Surrogate-model predictions

With ML-r2SCAN+rVV10, we obtain for K<sub>2</sub>UO<sub>4</sub>(001) on Hf<sub>2</sub>N<sub>2</sub>S(0001) an interfacial work of separation of 0.39 J m⁻².

Calculations on Cu<sub>2</sub>ZnSnS<sub>4</sub>(100) on NdAlO<sub>3</sub>(01-12) with ML-r2SCAN+rVV10 yield an interfacial work of separation of 1.1 J m⁻².

Calculations on V<sub>2</sub>B<sub>3</sub>(010) on FeSe<sub>2</sub>(101) with ML-r2SCAN+rVV10 (remark: this method failed a lab check: work of separation) yield an interfacial work of separation of 2.75 J m⁻².

Calculations on Pm-3m HfIr3(111) on Pnna BiTaO4(010) with ML-r2SCAN+rVV10 (remark: this method failed a lab check: work of separation) yield an interfacial work of separation of 1.51 J m⁻².

Calculations on Ba<sub>2</sub>PbO<sub>4</sub>(112) on rhombohedral GeTe(11-20) with ML-r2SCAN+rVV10 yield an interfacial work of separation of 0.89 J m⁻².

With ML-r2SCAN+rVV10, we obtain for the Ta(110)/Ga-terminated Ti<sub>2</sub>GaC(0001) interface (remark: this method has passed no lab check, and failed one on pairs that react) an interfacial work of separation of 4.26 J m⁻².

Calculations on MoP(0001) on Pd<sub>2</sub>Si(0001) with ML-r2SCAN+rVV10 yield an interfacial work of separation of 4.41 J m⁻².

With ML-r2SCAN+rVV10, we obtain for HfGeO<sub>4</sub>(001) on La<sub>2</sub>O<sub>2</sub>Se(0001) an interfacial work of separation of 2.07 J m⁻².